Y<sub>2</sub>Ir<sub>3</sub>PtAl<sub>4</sub> (P-4m2) by ML-r2SCAN => 550 nm reflectance 53.1 %
GaSi<sub>3</sub>N<sub>5</sub> (Pna2<sub>1</sub>) by ML-r2SCAN => magnetic moment per atom 0.000 μB per atom
SrAgBiTe<sub>3</sub> (P2<sub>1</sub>/m) by ML-r²SCAN+rVV10 and r²SCAN => electron Fröhlich parameter α<sub>e</sub> 1.01
PrH<sub>2</sub>(111) [Fm-3m]/SnO<sub>2</sub>(100) [P4<sub>2</sub>/mnm] stack by ML-r²SCAN+rVV10 => shortest interatomic distance across the interface 2.09 Å